ML-r2SCAN gives a (01-11) slab of trigonal Ru2IrBi2NiO12 (P321, trigonal) a specific surface energy of 0.78 J m-2.
ML-r2SCAN gives the (1-10) surface of SbB2O2F5 (P-1) a specific surface energy of 0.14 J m-2.
ML-r2SCAN gives a (1 1 1) slab of monoclinic bismuthyl nitrate (BiO(NO3)) (P2_1/c, monoclinic) a specific surface energy of 0.25 J m-2.
ML-r2SCAN gives a (0 2 1) slab of orthorhombic Au4Hg12Sn4MgBa2 (Fmm2, orthorhombic) a specific surface energy of 0.43 J m-2.